Estimates, from a fitted model

# ML-estimated Debye temperature [kelvin]
Ru5O2Al, 430
La0.8Eu0.2 (Im-3m), 135
FeSe$_{0.06}$Te$_{1.94}$, 343
Ba3Si2Bi6O16, 269
NdAgAl$_3$, 371
Ta$_{0.11}$Mo$_{0.89}$B$_2$, 760
La$_{0.95}$Eu$_{0.05}$Cu$_{0.97}$Sb$_2$, 228
CaY$_3$Pt$_5$Au$_4$, 201
YbSi2Ru2, 313
MgNi$_2$Sb$_2$ (I4/mmm), 275
Fe$_{0.5}$Co$_{0.5}$Sb$_2$S$_4$, 246
Ga$_6$BiO$_8$, 388
Fe$_3$Ge$_5$Y$_2$, 346
CeBrO, 254
SrAl$_{0.92}$Ga$_{0.08}$Ge, 259
HfZr$_2$Ga, 261